* tetragonal Fe2 P2 Pr1 [I4/mmm, tetragonal]: ML-DFT (r2SCAN) A_U 0.71
* BaFe2Ge2 [I4/mmm]: ML-DFT (r2SCAN) A_U 0.70
* monoclinic Cu3 Fe4 Ga12 Hf8 [C2/m, monoclinic]: ML-DFT (r2SCAN) A_U 0.198
* monoclinic Cs3 Cu1 S4 Si2 Te2 [C2/c, monoclinic]: ML-r²SCAN+rVV10 A_U 1.79